Machine-learning estimates, not calculations

crystal	system	method	long-range migration barrier [eV]
ZrO2	Sn atom at an interstitial site, q = +4, tetragonal	estimated HSE06	2.26